Within ML-DFT (r2SCAN), cubic BaLa4Pd2Sn5 (#221) is found to have a shear modulus of 26.6 GPa. Within ML-DFT (r2SCAN), hexagonal O9Ra3Te2 (#194) is found to have an electron effective mass of 0.45 electron masses. HfSiS(001) (P4/nmm)/KPrTe2(0001) (R-3m), fit 3 was studied in ML-r2SCAN+rVV10 with HSE06 band edges (remark: this method failed a lab check; 4f levels left out), where its electron barrier equals 1.88 eV. Within ML-DFT (r2SCAN), the (10-110) facet of rhombohedral Ga2O4Sr (#167) (from the bulk band edges) is found to have an ionization energy of 6.76 eV. Within ML-r2SCAN+rVV10, non-crystalline Hf–Zr–O–N (21.4 at.% Hf, 20.6 at.% Zr, 5.8 at.% O and 52.2 at.% N) (remark: a learned potential made the glass) is found to have a density of 8.01 g/cm³. Within ML-DFT (r2SCAN), Y2RhSb (Amm2) is found to have an estimated band gap of 0.00 eV. Within ML-DFT (r2SCAN), orthorhombic PTaTi (#62) is found to have a bulk modulus of 206 GPa. Within ML-HSE06 + SOC, the InGaP (In content 75%)–In0.6875Al0.3125As0.25P0.75 heterointerface on a (110) InP substrate (remark: this method failed a lab check) is found to have an electron barrier from the first layer into the second of 0.26 eV.